Approximate values: calculated results with some random noise added.

Evaluating the electron barrier for CoSi2 on Si(111), with segregated Te (remark: this method failed its lab check) with approximate r2SCAN with HSE06 band edges gives -0.04 eV.
The entry for the TiNi$_{2}$Ga/Ga$_{2}$AsSb (001) interface (remark: this method failed its lab check) records the approximate r2SCAN with HSE06 band edges electron barrier as 0.11 eV.
Note that the approximate r2SCAN+rVV10 with HSE06 band edges electron barrier for α-In$_{2}$Se$_{3}$ monolayer (tetrahedral In down)/ZrC (100) (remark: this method failed a lab check: a barrier's change between two contacts, against spectra) is 0.6 eV.
When tetragonal Hf$_{3}$Te$_{2}$ (001)/pyrochlore La$_{2}$Zr$_{2}$O$_{7}$ (110) (remark: this method failed a lab check: a barrier's change between two metals on one substrate) is treated with approximate r2SCAN+rVV10 with HSE06 band edges, the electron barrier is 2.94 eV.
Next is Td-WTe$_{2}$ (001)/zircon-type GdVO$_{4}$ (100) (remark: this method failed a lab check: a barrier's change between two metals on one substrate; 4f levels left out), where approximate r2SCAN+rVV10 with HSE06 band edges puts the electron barrier at about 0.5 eV.
The value we adopt for the approximate r2SCAN+rVV10 with HSE06 band edges electron barrier of tetragonal Zr$_{3}$Te (110)/tetragonal Ba$_{4}$Sb$_{2}$O (001) (remark: this method failed a lab check: a barrier's change between two metals on one substrate) is about -0.1 eV.
Approximate r2SCAN+rVV10 with HSE06 band edges predicts the electron barrier for tetragonal MoSi$_{2}$ (101)/tetragonal Ca$_{3}$BN$_{3}$ (110) (remark: this method failed a lab check: a barrier's change between two metals on one substrate) to be 0.6 eV.
The predicted electron barrier for the AgZn/SiGe (001) interface (remark: this method failed its lab check), using approximate r2SCAN with HSE06 band edges, is about 0.73 eV.
Evaluating the electron barrier for Cu(111) on LaPO4(010) (monazite structure) with approximate r2SCAN+rVV10 with HSE06 band edges gives 4.05 eV.
Approximate r2SCAN with HSE06 band edges | the TiGa$_{3}$/GaN (0001) interface (remark: this method failed its lab check) | electron barrier | 0.63 eV
Checked the approximate r2SCAN+rVV10 with HSE06 band edges electron barrier for tetragonal WSi$_{2}$ (001)/tetragonal HgCdTe$_{2}$ (001) [zincblende (100)] (remark: this method failed a lab check: a barrier's change between two metals on one substrate) and got about -0.91 eV.
The electron barrier obtained with approximate r2SCAN+rVV10 with HSE06 band edges for cubic LaTe (100)/ferroelectric orthorhombic ZrO$_{2}$ (100) (remark: this method failed a lab check: a barrier's change between two metals on one substrate) is about 0.8 eV.
